ML-r2SCAN gives orthorhombic Cu2 Ni1 W1 (#59) a states at Fermi level with spin-orbit coupling of 0.506 per eV per atom.
ML-r2SCAN predicts that Sc2Ni5Ag2 (R3m) has a states at Fermi level with spin-orbit coupling of 0.71 per eV per atom.
ML-r2SCAN predicts that Sc2RhPtGe4 (Amm2) has a states at Fermi level with spin-orbit coupling of 0.374 per eV per atom.
ML-r2SCAN gives tetragonal Au4 In4 Sr1 (#137) a states at Fermi level with spin-orbit coupling of 0.383 per eV per atom.
ML-r2SCAN predicts that hexagonal Ga1 V1 Zn1 (#187) has a states at Fermi level with spin-orbit coupling of 0.304 per eV per atom.
ML-r2SCAN gives tetragonal As2 Ti1 (#129) a states at Fermi level with spin-orbit coupling of 0.401 per eV per atom.
ML-r2SCAN+rVV10 predicts that hexagonal La5 P1 Sb4 (#194) has a states at Fermi level with spin-orbit coupling of 0.089 per eV per atom.
ML-r2SCAN predicts that Ti4Al3As9 (Pmmn) has a states at Fermi level with spin-orbit coupling of 0.287 per eV per atom.
ML-r2SCAN gives tetragonal Ca2 Ga4 Ir1 Pd3 (#115) a states at Fermi level with spin-orbit coupling of 0.389 per eV per atom.
ML-r2SCAN gives Au2HfPt (I4/mmm) a states at Fermi level with spin-orbit coupling of 0.369 per eV per atom.
ML-r2SCAN gives tetragonal Ag1 Al1 Hf1 Zr9 (#123) a states at Fermi level with spin-orbit coupling of 1.04 per eV per atom.
ML-r2SCAN gives tetragonal Ba2 Ir1 Pt3 Si2 Sn2 (#115) a states at Fermi level with spin-orbit coupling of 0.497 per eV per atom.
ML-r2SCAN gives triclinic Ir2 Ni2 Pd1 (#2) a states at Fermi level with spin-orbit coupling of 1.14 per eV per atom.
ML-r2SCAN gives orthorhombic Ca1 Ir2 Mg5 (#71) a states at Fermi level with spin-orbit coupling of 0.384 per eV per atom.
ML-r2SCAN predicts that tetragonal Ag15 Al7 Au1 Mg3 Sr1 (#139) has a states at Fermi level with spin-orbit coupling of 0.274 per eV per atom.
ML-r2SCAN+rVV10 predicts that triclinic Ag2 Br8 Tc1 Tl1 (#2) has a states at Fermi level with spin-orbit coupling of 0.240 per eV per atom.